1. Al with As in solid solution (450 K): ML-r2SCAN free energy of solute segregation to grain boundaries -0.50 eV
2. Cu with Rh in solid solution (450 K): ML-r2SCAN free energy of solute segregation to grain boundaries -0.13 eV
3. Ni with As in solid solution (600 K): ML-r2SCAN free energy of solute segregation to grain boundaries -0.63 eV
4. Si in an hcp Co matrix (T = 450 K): ML-r2SCAN free energy of solute segregation to grain boundaries -0.27 eV
5. Pd in Al at 550 K: ML-r2SCAN free energy of solute segregation to grain boundaries -0.38 eV
6. Al with Ca in solid solution (700 K): ML-r2SCAN free energy of solute segregation to grain boundaries -1.07 eV
7. Hg in Rh at 650 K: ML-r2SCAN free energy of solute segregation to grain boundaries -0.70 eV
8. Co with Se in solid solution (650 K): ML-r2SCAN free energy of solute segregation to grain boundaries -0.78 eV
9. K in Ni at 400 K: ML-r2SCAN free energy of solute segregation to grain boundaries -2.03 eV
10. Al with Pd in solid solution (900 K): ML-r2SCAN free energy of solute segregation to grain boundaries -0.36 eV
11. W in Pt at 550 K: ML-r2SCAN free energy of solute segregation to grain boundaries -0.04 eV
12. Al with Li in solid solution (450 K): ML-r2SCAN free energy of solute segregation to grain boundaries -0.23 eV
13. Al with Nb in solid solution (900 K): ML-r2SCAN free energy of solute segregation to grain boundaries -0.36 eV
14. Ta with Ca in solid solution (400 K): ML-r2SCAN free energy of solute segregation to grain boundaries -1.19 eV
15. Rh with Bi in solid solution (550 K): ML-r2SCAN free energy of solute segregation to grain boundaries -0.94 eV
16. Pt with W in solid solution (700 K): ML-r2SCAN free energy of solute segregation to grain boundaries -0.03 eV
17. Rh with Li in solid solution (800 K): ML-r2SCAN free energy of solute segregation to grain boundaries -0.26 eV
18. In in Cu at 450 K: ML-r2SCAN free energy of solute segregation to grain boundaries -0.57 eV
19. Pt with Cd in solid solution (700 K): ML-r2SCAN free energy of solute segregation to grain boundaries -0.20 eV
20. S in Al at 800 K: ML-r2SCAN free energy of solute segregation to grain boundaries -1.03 eV
21. W with N in solid solution (550 K): ML-r2SCAN free energy of solute segregation to grain boundaries -2.86 eV
22. Cu with Au in solid solution (550 K): ML-r2SCAN free energy of solute segregation to grain boundaries -0.33 eV
23. Ti with Nb in solid solution (550 K): ML-r2SCAN free energy of solute segregation to grain boundaries -0.26 eV
24. Tl in Ag at 500 K: ML-r2SCAN free energy of solute segregation to grain boundaries -0.26 eV